{"compound": "Cr3Ga2Ge4", "space_group": "Pmmm", "system": "(122) surface", "method": "ML-DFT-r2SCAN", "work function φ [eV]": 4.39}
{"compound": "Ni2VGd(010) surface", "space_group": "Cmcm", "method": "ML-DFT-r2SCAN", "work function φ [eV]": 2.79}
{"compound": "rock-salt TbP(110) surface", "method": "ML-DFT-r2SCAN", "work function φ [eV]": 3.93}
{"compound": "Au5InBi4", "space_group": "P-3m1", "system": "(0001) surface", "method": "ML-r2SCAN+rVV10", "work function φ [eV]": 4.34}
{"compound": "NiY3(001) surface", "space_group": "Pnma", "method": "ML-DFT-r2SCAN", "work function φ [eV]": 3.03}
{"compound": "Pt9Y2Ca(11-20) surface", "space_group": "R-3m", "method": "ML-DFT-r2SCAN", "work function φ [eV]": 4.40}
{"compound": "ScRh", "space_group": "Cmcm", "system": "(101) surface", "method": "ML-DFT-r2SCAN", "work function φ [eV]": 3.93}
{"compound": "SnPd2K2(01-12) surface", "space_group": "P-3m1", "method": "ML-r2SCAN+rVV10", "work function φ [eV]": 2.67}